# Machine-learning estimates for known or invented materials

Formula & Symmetry & Functional & Result \\
\hline
GeMn$_4$PdSb & P4mm & ML-r2SCAN meta-GGA & magnetisation μ$_{0M}$ 0.01 T \\
Cl$_9$F$_3$Se$_2$ & Pca2$_1$ & ML-DD-r²SCANH & bandgap difference (lowest direct − fundamental, DD-r2SCANH) 0.02 eV \\